Approximate values: calculated results with some random noise added.

The predicted minimum energy found with respect to the nearest pair for charge -1 and defect–defect distance 4.7 Å for a complex of silicon substituting for arsenic and boron substituting for gallium (Si<sub>As</sub>–B<sub>Ga</sub>) in ZB GaAs (remark: B_Ga–Si_As(-1) can rearrange into a lower defect), using approximate r²SCAN, is 0.25 eV.
We consider N<sub>i</sub> diffusion in tetragonal ZrO<sub>2</sub> (#137, q=-3) (remark: With this defect the whole of the smaller supercell can distort from the tetragonal structure, and fall in r2SCAN by 1.6 eV; The lowest form's or the saddle's largest moves, in the smaller cell and then in HSE06, add up to over 0.8 Å, so HSE06's value is less sure), for which the approximate r²SCAN E<sub>mig</sub> for 3D diffusion is about 1.69 eV.
The approximate HSE06 + SOC shift in the Schottky barrier for electrons for the Al dopant occupying Si site 3 in plane 2 of an amorphous Ti<sub>0.50</sub>Si<sub>0.50</sub> contact to Si (2 Ti and 4 Si nearest neighbors, sample 14) is 0.20 eV.
The approximate HSE06 functional places the pairing energy (energy cost of separating the pair) for Fermi energy at mid-gap for a complex of a strontium vacancy defect and niobium substituting for titanium (Vac<sub>Sr</sub>–Nb<sub>Ti</sub>) in tetragonal SrTiO<sub>3</sub> (remark: sensitive to the host's soft mode; the perfect host can distort, which the reference lacks) at 0.00 eV.
Approximate r2SCAN+rVV10 with HSE06 band edges predicts the p-type barrier height for orthorhombic VB(111)/orthorhombic AlInN<sub>2</sub>(110) [wurtzite (10-10)] (remark: this method failed a lab check: a barrier's change between two metals on one substrate) to be about 2.2 eV.
Q: What is the approximate r2SCAN (Ansatz, relaxing) ΔE<sub>seg</sub> per defect for a Σ19(331) grain boundary in Cu with substitutional S at the loose site (2-fold supercell)? A: -0.56 eV.
Going by approximate HSE06, the pairing energy (energy cost of separating the pair) for neutral defects for a complex of a hydrogen interstitial and sulfur substituting for oxygen (H<sub>i</sub>–S<sub>O</sub>) in baddeleyite-type HfO<sub>2</sub> (remark: a level of S_O–H_i may be missing) should be about 0.4 eV.
Modelling As<sub>i</sub> diffusion in β-Ga<sub>2</sub>O<sub>3</sub> (#12, q=+5) (remark: r2SCAN's barrier changed by +0.31 eV from the smaller supercell to the larger, so it may not be converged in the cell's size; In r2SCAN a form with the displaced host atom further from the guest, or the host further rearranged, lies up to 0.4 eV below the lowest compact form) with approximate HSE06, one finds that the migration barrier along [0 0 1] is about 1.0 eV.
Checked the approximate r2SCAN+rVV10 with HSE06 band edges E<sub>c</sub>(top layer) - E<sub>c</sub>(bottom layer) for the LaOCl/GeI<sub>2</sub> vdW heterojunction and got about 1.40 eV.
Entry for a complex of rhenium substituting for molybdenum and chlorine substituting for sulfur (Re<sub>Mo</sub>–Cl<sub>S</sub>) in 2H-MoS<sub>2</sub>: approximate HSE06 (+/0) CTL above the VBM = 0.86 eV.
Method: approximate r²SCAN; property: GB segregation free energy; structure: tungsten containing dissolved technetium at 400 kelvin; value: about -0.70 eV.
In the approximate HSE06 + SOC description of Sb substituting for Si in the film (site 22, 5 Ti and 2 Si neighbors) of the amorphous Ti<sub>0.50</sub>Si<sub>0.50</sub>/Si contact (wide sample 6), the segregation energy relative to the bulk is -0.44 eV.
The approximate r2SCAN (VASP, unrelaxed, k points: 2, spin orbit: False) number for the segregation energy relative to the bulk of As for Si in plane 1 (site 1, with 4 Si as neighbours) at a contact of amorphous Pt0.50Si0.50 on Si, sample 1 is about -0.8 eV.
With exchange and correlation described by approximate r²SCAN, the pairing energy (energy cost of separating the pair) for (S<sub>C</sub>-Sc<sub>Si</sub>) (q = +1) formed from S<sub>C</sub> (q = +2) + Sc<sub>Si</sub> (q = -1) for a complex of scandium substituting for silicon and sulfur substituting for carbon (Sc<sub>Si</sub>–S<sub>C</sub>) in 4H-SiC is about 1.10 eV.
The pairing energy (energy cost of separating the pair) for neutral defects that approximate HSE06 assigns to In on Ge's site next to S on Ge's site in diamond-cubic Ge (Fd-3m) is about 1.53 eV.
Using approximate r2SCAN+rVV10 with HSE06 band edges, we find that the E<sub>c</sub>(top layer) - E<sub>c</sub>(bottom layer) for the antimonene/SnS<sub>2</sub> vdW heterojunction (remark: unreliable, as it has next to no gap) is about 1.52 eV.
